Machine-learning estimates, not calculations

ML-predicted r²SCAN+rVV10 run on Ba3P4 (010) [Fdd2]/SrZn2P2 (10-11) [P-3m1] junction finished: work of separation = 0.69 J/m²
ML-predicted r²SCAN+rVV10 run on tin diselenide (0001) [P-3m1]/CaMg2As2 (10-11) [P-3m1] junction finished: work of separation = 0.45 J/m²
ML-predicted r²SCAN+rVV10 run on dicobalt silicide (001) [Pnma]/Ti2AlN (10-10) [P63/mmc] junction finished: work of separation = 2.32 J/m²
ML-predicted r²SCAN+rVV10 run on P63/mmc ScAl3C3(0001) on P-4m2 AlInAs2(112) [zincblende (110)] finished: work of separation = 1.9 J/m²
ML-predicted r²SCAN+rVV10 run on palladium (111) bonded to cobalt disilicide (111) (fluorite type) (remark: this method has passed no lab check, and failed one on pairs that react) finished: work of separation = 4.28 J/m²
ML-predicted r²SCAN+rVV10 run on P6/mmm YbSi2(10-11) on Fm-3m LiBr(110) (remark: this method failed a lab check: work of separation) finished: work of separation = 0.74 J/m²
ML-predicted r²SCAN+rVV10 run on ThGe (100) [Fm-3m]/Bi2GeTe4 (0001) [R-3m] junction (remark: this method failed a lab check: work of separation) finished: work of separation = 0.81 J/m²
ML-predicted r²SCAN+rVV10 run on Nb3Si (110) [P42/n]/copper (110) [Fm-3m] junction finished: work of separation = 3.95 J/m²
ML-predicted r²SCAN+rVV10 run on FeNi3 (100) [Pm-3m]/Sr3SiO (100) [Pnma] junction (remark: this method failed a lab check: work of separation) finished: work of separation = 1.32 J/m²
ML-predicted r²SCAN+rVV10 run on lutetium phosphate (110) [I41/amd]/tin dioxide (101) [P42/mnm] junction finished: work of separation = 0.97 J/m²
ML-predicted r²SCAN+rVV10 run on tin dioxide (110) [P42/mnm]/scandium fluoride (110) [Pm-3m] junction finished: work of separation = 1.47 J/m²
ML-predicted r²SCAN+rVV10 run on tungsten mononitride (10-10) [P-6m2]/Co2MnSi (110) [Fm-3m] junction finished: work of separation = 2.29 J/m²